formula; functional; remark; conduction band discontinuity (insulator relative to the semiconductor) [eV]
GaN covered by SiTiO4; ML-r²SCAN with hybrid band edges; "a learned potential made the glass; this method failed a lab check"; 1.61